## HfGeSe3 (R-3), interstitial Hf, in the growth that favours it most
ML-r2SCAN with HSE06 band edges results
remark: further charges may be stable
formation energy with Fermi level in mid gap: 2.09 eV

## BaZrO3 (Pm-3m), Nb on Zr's site, in the growth that favours it most
ML-r2SCAN with HSE06 band edges results
remark: further charges may be stable
formation energy with Fermi level in mid gap: -0.81 eV

## SnGe3S4 (#146), Sn monovacancy (V_{Sn}), at the defect's most favorable μ limit
ML-r2SCAN+rVV10 with HSE06 band edges results
remark: further charges may be stable
formation energy with Fermi level in mid gap: 0.53 eV

## Al3GaLi4O8 (#1), Cd-on-Al substitution (Cd_{Al}), at the defect's most favorable μ limit
ML-r2SCAN with HSE06 band edges results
remark: further charges may be stable
formation energy with Fermi level in mid gap: 1.62 eV

## strontia (#225), La-on-Sr substitution (La_{Sr}), at the defect's most favorable μ limit
ML-r2SCAN with HSE06 band edges results
remark: further charges may be stable
formation energy with Fermi level in mid gap: -1.66 eV

## CdC4O4 (#140), Y-on-Cd substitution (Y_{Cd}), at the defect's most favorable μ limit
ML-r2SCAN with HSE06 band edges results
remark: further charges may be stable
formation energy with Fermi level in mid gap: 1.64 eV

## GeTe2O8 (#12), F-on-O substitution (F_{O}), at the defect's most favorable μ limit
ML-r2SCAN with HSE06 band edges results
remark: further charges may be stable
formation energy with Fermi level in mid gap: -0.18 eV

## GdTaO4 (P2/c), Hf on Ta's site
an ML model of the study of a defect (r2SCAN, against HSE06's band edges) results
remark: further charges may be stable
defect's formation energy in mid-gap, under the growth that favours it: -0.36 eV

## In2Cs3Sb3 (#63), Sn-on-Sb substitution (Sn_{Sb}), at the defect's most favorable μ limit
ML-r2SCAN with HSE06 band edges results
remark: further charges may be stable
formation energy with Fermi level in mid gap: 0.46 eV

## ZrMg2Ba2N4 (#2), Zr monovacancy (V_{Zr}), at the defect's most favorable μ limit
ML-r2SCAN with HSE06 band edges results
remark: further charges may be stable
formation energy with Fermi level in mid gap: 4.28 eV

## BiErBa2O6 (#12), Ta-on-Bi substitution (Ta_{Bi})
an ML model of the study of a defect (r2SCAN, against HSE06's band edges, with one trapped carrier's self-interaction removed) results
remark: further charges may be stable
defect's formation energy in mid-gap, under the growth that favours it: 0.04 eV

## Ga3O7P (#160), vanadium-on-Ga substitution, at the defect's most favorable μ limit
ML-r2SCAN with HSE06 band edges results
remark: further charges may be stable
formation energy with Fermi level in mid gap: 0.04 eV

## AlGaBaS4 (#70), F-on-S substitution (F_{S}), at the defect's most favorable μ limit
ML-r2SCAN+rVV10 with HSE06 band edges results
remark: further charges may be stable
formation energy with Fermi level in mid gap: 1.23 eV

## cuprous sulfide (#96), Mn-on-Cu substitution (Mn_{Cu}), at the defect's most favorable μ limit
ML-r2SCAN with HSE06 band edges results
remark: further charges may be stable
formation energy with Fermi level in mid gap: 1.12 eV

## double perovskite InBa2SbO6, W-on-Sb substitution (W_{Sb}), at the defect's most favorable μ limit
ML-r2SCAN with HSE06 band edges results
remark: further charges may be stable
formation energy with Fermi level in mid gap: -1.37 eV

## Bi2MgCa2 (#36), Ca monovacancy (V_{Ca}), at the defect's most favorable μ limit
ML-r2SCAN+rVV10 with HSE06 band edges results
remark: further charges may be stable
formation energy with Fermi level in mid gap: 0.89 eV

## TaLaCa2O6 (#146), O monovacancy (V_{O}), at the defect's most favorable μ limit
ML-r2SCAN with HSE06 band edges results
remark: further charges may be stable
formation energy with Fermi level in mid gap: -0.19 eV

## Bi2TeSe2 (#166), Br-on-Te substitution (Br_{Te}), at the defect's most favorable μ limit
ML-r2SCAN+rVV10 with HSE06 band edges results
remark: further charges may be stable
formation energy with Fermi level in mid gap: -0.02 eV

## Gd3InTeW3O18 (P-1), Cr on W's site, in the growth that favours it most
ML-r2SCAN with HSE06 band edges results
remark: further charges may be stable
formation energy with Fermi level in mid gap: 1.59 eV

## AlMgBiS4 (#126), Sn-on-Bi substitution (Sn_{Bi}), at the defect's most favorable μ limit
ML-r2SCAN+rVV10 with HSE06 band edges results
remark: further charges may be stable
formation energy with Fermi level in mid gap: 0.53 eV

## MgBeS2 (I-42d), Cl on S's site, in the growth that favours it most
ML-r2SCAN with HSE06 band edges results
remark: further charges may be stable
formation energy with Fermi level in mid gap: 0.18 eV

## SnBe2SiAs4 (#82), As on the Sn site (As_{Sn})
an ML model of the study of a defect (r2SCAN, against HSE06's band edges) results
remark: further charges may be stable
defect's formation energy in mid-gap, under the growth that favours it: 0.85 eV

## ZnGa2Te3S (P1), S vacancy, in the growth that favours it most
ML-r2SCAN with HSE06 band edges results
remark: further charges may be stable
formation energy with Fermi level in mid gap: 1.51 eV

## AlBiO3 (#161), Cl interstitial (Cl_{i})
an ML model of the study of a defect (r2SCAN, against HSE06's band edges) results
remark: further charges may be stable
defect's formation energy in mid-gap, under the growth that favours it: 6.93 eV